# Surrogate-model predictions for materials that may not exist (not first-principles results)

formula; symmetry; theory; predicted bandgap energy [eV]
As7In; P-6m2; ML-r²SCAN; 0.0
CaCr5NiSe5O18; P-3; ML-r2SCAN+U; 2.6
ZnAuB4C16N16; C2/m; ML-r2SCAN+rVV10; 1.2
Sc-Au-Cu-Al compound Sc2AuCu6Al3; I4/mmm; ML-r²SCAN; 0.0
Li-Rh-Ag compound Li2RhAg; F-43m; ML-r²SCAN; 0.0
zirconium gallium carbide (Zr6Ga2C); Fm-3m; ML-r²SCAN; 0.0
V-Rh-Pt compound V2RhPt; Cmmm; ML-GGA-PBEsol; 0.0
BaVO2(AsO4); P21/c; ML-r²SCAN; 3.0